Predictions of a model fitted to DFT for possibly hypothetical materials (not simulated directly).

Ca4MgCd7P8 in P-3m1
functional: ML-DFT-r2SCAN
vibrational free energy F_vib at T = 100 K: 26.5 meV per atom

AsLa₃S₃ in R3c
functional: ML-r2SCAN+rVV10
vibrational free energy F_vib at T = 100 K: 24.8 meV per atom

NaTiO(AsO4) in Pnma
functional: ML-DFT-r2SCAN
vibrational free energy F_vib at T = 100 K: 70.9 meV per atom

beta-germanium tetrabromide
functional: ML-r2SCAN+rVV10
vibrational free energy F_vib at T = 100 K: 11.7 meV per atom

Al₅In₁₅S₁₂Se₃₆Y₁₂ in C2/m
functional: ML-DFT-r2SCAN
vibrational free energy F_vib at T = 100 K: 23.3 meV per atom

B₂S₇Tl₂ in C2/c
functional: ML-DFT-r2SCAN
vibrational free energy F_vib at T = 100 K: 46.6 meV per atom

F₅La₃O₂ in Pnma
functional: ML-DFT-r2SCAN
vibrational free energy F_vib at T = 100 K: 41.7 meV per atom

Ac₄Gd₂O₂₁Si₆ in Fd3̄m
functional: ML-DFT-r2SCAN
vibrational free energy F_vib at T = 100 K: 77.5 meV per atom